Approximate values from a learned model for possibly hypothetical materials (not simulated directly).

ML-r²SCAN run on Mg₉MnAl₂₁Rh₁₄ (P2₁/m) finished: minimum unscreened plasma frequency = 2.00 eV